Estimated by a model fitted to DFT

The 1NN complex of interstitial Cu with an empty O lattice site in bixbyite In2O3 in Ia-3 was studied in surrogate HSE06 (remark: shallow levels aren't counted), where its transition level for +3/+1 relative to the VBM equals 2.03 eV.
Se on O's site next to interstitial F in crystalline InGaZnO4, with Ga and Zn ordered in rows was studied in ML-predicted HSE06 (remark: shallow levels aren't counted), where its transition level for +3/+2 relative to the VBM equals 0.73 eV.
A vacancy on the N site paired with a Ni interstitial in Si2N2O in Cmc21 was studied in estimated HSE06, where its binding energy (positive if they attract) (v_N(-1) + Ni_i(-1) → v_N–Ni_i(-2)) equals 1.95 eV.
Within surrogate HSE06, Ge incorporated on the Si sublattice complexed with an interstitial vanadium atom in alpha-quartz SiO2 is found to have a complex binding energy (energy cost of separating the pair) for (Ge_Si-vanadium_i)[0] from Ge_Si[0] + vanadium_i[0] of 1.18 eV.
Within estimated r2SCAN, migration of interstitial Sr in AlN in P63mc (wurtzite, charge +2) is found to have an activation energy for migration of 1.16 eV.
Within ML-HSE06, the 1NN complex of Be at a site normally held by Hf with C on the O sublattice in monoclinic HfO2 in P21/c is found to have a binding energy (positive if they attract) (Be_Hf(-2) + C_O(+4) → Be_Hf–C_O(+2)) of 4.79 eV.
The nearest-neighbour pair of Y on the Ge sublattice and Na substituting for Ge in quartz-type GeO2 was studied in ML-HSE06, where its pair binding energy for a Fermi level at the host's own trapped hole's level equals -0.97 eV.
Within ML-HSE06, a nearest-neighbor pair of a Zn atom occupying a Ga site and Ge on the Ga site in β-Ga2O3 is found to have a binding energy (positive if they attract) (Ge_Ga(+1) + Zn_Ga(+1) → Ge_Ga–Zn_Ga(+2)) of -0.19 eV.
Substitutional manganese on the silicon sublattice beside arsenic replacing a silicon atom in β-Si3N4 was studied in ML-HSE06, where its fixed-charge binding energy for As_Si(-1) + Mn_Si(-2) → As_Si–Mn_Si(-3) equals -0.57 eV.
The Li_Al-O_i complex in θ-Al2O3 in C2/m was studied in ML-estimated HSE06, where its complex binding energy for total charge +1 equals 2.04 eV.
The nearest-neighbour pair of a single Fe interstitial and a single S atom replacing Si in diamond cubic Si was studied in ML-estimated HSE06, where its binding energy for all-neutral constituents equals 0.96 eV.
Within ML-predicted HSE06, the Nb-on-Ga substitution adjacent to the Li interstitial in wurtzite GaN in P63mc is found to have an energy lowering upon pairing, Nb_Ga(+2) + Li_i(+1) → Nb_Ga–Li_i(+3) of -0.79 eV.
Substitutional B on the Zr sublattice next to a F interstitial in monoclinic ZrO2 was studied in estimated HSE06, where its binding energy associated with B_Zr(0) + F_i(0) → B_Zr–F_i(0) equals 1.73 eV.
Within ML-predicted r2SCAN, interstitial Co carrying total charge 0 in zinc-blende ZnS is found to have a migration barrier of 0.4 eV.
Titanium hopping via vacancies in ZnTe in F-43m (zinc-blende, on Zn's site, paired with a vacancy of Zn, charge -3) was studied in ML-predicted r2SCAN, where its long-range migration barrier equals 1.49 eV.
The Ti-on-Mg substitution as a nearest neighbour of La substituting for Mg in rock-salt MgO was studied in ML-HSE06 (remark: shallow levels aren't counted), where its ε(+1/0) above the valence band maximum equals 6.3 eV.
Within ML-predicted HSE06, the first-neighbour pair formed by the F_Si substitutional defect and Ti substituting for C in 4H-SiC is found to have a binding energy (attraction positive) for F_Si(0) + Ti_C(0) → F_Si–Ti_C(0) of 2.96 eV.
Silicon in place of one tin atom paired with a V_Sn vacancy in tetragonal SnO was studied in surrogate HSE06 (remark: shallow levels aren't counted), where its E(-1/-2) − E_VBM equals 0.21 eV.
The first-neighbour pair formed by Fe occupying one Y site and Hf occupying one Y site in C-type Y2O3 was studied in ML-predicted HSE06 (remark: shallow levels aren't counted), where its 0/-1 thermodynamic level (from VBM) equals 5.06 eV.
Zn in place of one Ga atom paired with a Ni atom at an interstitial site in zinc-blende GaSb was studied in ML-estimated HSE06 (remark: shallow levels aren't counted), where its ε(0/-1) − E_V equals 0.13 eV.
Within ML-predicted HSE06, a nearest-neighbor pair of Y in place of one Ga atom and substitutional Na on the Ga sublattice in zinc-blende GaP in F-43m is found to have an energy lowering upon pairing, Na_Ga(-1) + Y_Ga(0) → Na_Ga–Y_Ga(-1) of 0.07 eV.
Within estimated HSE06, the O vacancy beside Mn in place of one Ti atom in anatase (TiO2) is found to have a fixed-charge binding energy (q = +2) of 0.05 eV.
Re_int [+3] in LiTaO3 (rhombohedral) was studied in estimated r2SCAN, where its migration enthalpy equals 2.42 eV.
Ni in interstitial configuration with charge +2 in tetragonal SrTiO3 was studied in surrogate HSE06, where its diffusion barrier equals 1.86 eV.
Ba on Zn's site next to interstitial Cu in zinc-blende ZnSe in F-43m was studied in ML-estimated HSE06, where its pair binding energy at total charge +1 equals 0.19 eV.
Within surrogate HSE06, As on Ge's site next to Te on Ge's site in diamond-cubic Ge is found to have a neutral binding energy of 0.29 eV.
Fe migration by the interstitial mechanism in Sc2O3 in Ia-3 (bixbyite, charge +1) was studied in ML-estimated r2SCAN, where its energy barrier for diffusion (excluding formation) equals 1 eV.
Interstitial Ni beside a Zn atom occupying a Ga site in cubic GaAs was studied in ML-estimated HSE06 (remark: shallow levels aren't counted), where its energy of the 0/-1 transition above the valence band top equals 0.57 eV.
Within ML-estimated HSE06, substitutional As on the B site directly beside O occupying one N site in BN in F-43m (remark: shallow levels aren't counted) is found to have a position of the +1/-1 level above the VBM of 4.43 eV.
Interstitial F diffusion in MoS2 in P63/mmc (bulk 2H, charge +1) was studied in ML-predicted HSE06, where its migration barrier equals 1.58 eV.
Substitutional Bi on the C sublattice diffusing with a C vacancy in charge state 0 in diamond was studied in ML-predicted HSE06, where its hopping barrier for long-range diffusion equals 10.77 eV.
The nearest-neighbour configuration of a vacancy left by a missing As atom and the Al-on-As substitution in zinc-blende AlAs was studied in ML-estimated HSE06, where its binding energy of the +3 complex equals 0.38 eV.